Estimates, from a fitted model

# ML-estimated band gap [electron-volts]; ML-estimated Debye temperature [K]
Ag2HgSiS4: 2.20 208
BiGd2KSe5: 1.26 191
Sc0.94Y0.06N: 1.27 815
Mn0.05Co0.95As3: 0.34 407
Ho2ZrS5: 1.54 316
Tb6Hg(SiSe7)2: 1.94 224
CrFe(IrO3)2: 1.28 423
Mg2Ga2O2Se3: 2.93 282